Estimated by a model fitted to DFT

- ZrSiO4 [No. 141], Re_Si-Sc_Si complex: ML-predicted HSE binding energy (positive if they attract) (Re_Si(+1) + Sc_Si(-1) → Re_Si–Sc_Si(0)) 0.42 eV
- tetragonal SrTiO3 [I4/mcm], interstitial Co next to interstitial Ni: surrogate HSE binding energy (positive if they attract) (Co_i(0) + Ni_i(0) → Co_i–Ni_i(0)) 0.15 eV
- beta-Ga2O3 [No. 12], Ti_Ga-Ni_i complex: ML-predicted HSE binding energy (positive if they attract) (between neutral defects) 0.15 eV
- α-quartz GeO2 [No. 152], La_Ge-K_i complex: ML-predicted HSE binding energy (positive if they attract) (between neutral defects) 4.76 eV
- hafnon (HfSiO4), Cd_Hf-Fe_i complex: ML-predicted HSE binding energy (positive if they attract) (Cd_Hf(-2) + Fe_i(-2) → Cd_Hf–Fe_i(-4)) -0.75 eV
- A-type La2O3, H_i-Na_i complex: ML-HSE binding energy (positive if they attract) (H_i(-1) + Na_i(+1) → H_i–Na_i(0)) 0.31 eV
- monoclinic HfO2, Al_Hf-Br_O complex: estimated HSE binding energy (positive if they attract) (Al_Hf(-1) + Br_O(+1) → Al_Hf–Br_O(0)) 1.7 eV
- alpha-quartz SiO2 [No. 154], F_O-N_i complex: ML-estimated HSE binding energy (positive if they attract) (between neutral defects) 5.23 eV